Crystal	Symmetry	System	Functional	Remark	Result
YS/Si(111), with C segregation	-	-	ML-r2SCAN	-	interfacial energy per unit area (γ_int) 0.61 J m⁻²
GaO2V	Fm-3m	(110) slab	ML-RPBE	-	RPBE-calculated oxygen adsorption energy ΔE_O* -0.82 eV
TmCr4Ge8 (thulium chromium germanide)	I4/mmm	-	ML-r2SCAN	4f levels left out	predicted VBM–CBM gap 0.00 eV
Ca2Gd2O15VW3Zr	Imm2	-	ML-r²SCAN+U	-	electron effective mass 2.9 m0
KSmW2O8	P21/c	(001) surface	ML-r²SCAN+rVV10	-	surface energy γ 0.60 J m⁻²
Ta2MoC2	Fddd	neutral C vacancy, C-rich	ML-r2SCAN	-	E_f 1.42 eV
Cmce P(010) deposited on Fd-3m Ge(100)	-	-	ML-r²SCAN+rVV10	this method failed a lab check	interfacial work of separation 0.69 J m⁻²
La71Pt29 metallic glass	-	-	ML-r2SCAN	a learned potential made the glass	formation energy relative to the pure elements -0.66 eV/atom
Ru4As (ruthenium arsenide)	I4/m	neutral V_{Ru} defect, Ru-rich	ML-r2SCAN	-	E_f 0.84 eV
a-Ga0.83W0.17O0.702N0.702	-	-	ML-r2SCAN	a learned potential made the glass	static dielectric constant 13.8
LiNbO3(11−20) (lithium niobate type) covered by Pt(001)	-	-	ML-r²SCAN+rVV10 with HSE06 band edges	-	electron barrier height 1.50 eV
Bi2P4O13	C2/c	Mg on O's site	ML-DD-RSH-CAM	further charges may be stable	E(0/-1) - E_VBM 5.75 eV
LuAs15O24	Pm	-	ML-G0W0 with spin-orbit coupling	-	predicted VBM–CBM gap 5.00 eV
I41/amd Sn(100) deposited on P-421c Pd4S(001)	-	-	ML-r²SCAN+rVV10	this method failed a lab check	interfacial work of separation 3.19 J m⁻²
W3Co on amorphous SiO2	-	-	ML-r2SCAN	a learned potential made the glass; this method failed a lab check	EWF 4.22 eV
amorphous 47.6La2O3·41.3ZrO2·11.1Al2O3	-	-	ML-r2SCAN	a learned potential made the glass	static dielectric constant 23.4
Ti	P63/mmc	dilute Tc solute	ML-r2SCAN	-	dissolution energy from the elemental solute -0.01 eV
BaTi4Se8 (barium titanium selenide)	R-3m	-	ML-r2SCAN	-	incompressibility 34.1 GPa
tin sesquiselenide	P-1	-	ML-r2SCAN	-	modulus of rigidity (G) 9.6 GPa
Ni3GaN (nickel gallium nitride)	Pm-3m	(110) slab	ML-r2SCAN	-	surface energy γ 1.53 J m⁻²
Al5Bi9GeO22	I41/amd	(103) slab, from the bulk band edges	ML-r2SCAN	-	ionization potential (IP) 5.02 eV
LiPr2NbO6	P21/c	(100) surface	ML-r2SCAN	4f levels left out	ionization potential (IP) 5.77 eV
Cu3NbS2Se2	Cmm2	-	ML-r2SCAN	-	isotopically pure average lattice thermal conductivity at 300 K (r2SCAN, BTE) 5.3 W m-1 K-1
Co/AlGaAs2(001)	-	-	ML-r2SCAN	-	interfacial energy per unit area (γ_int) 1.97 J m⁻²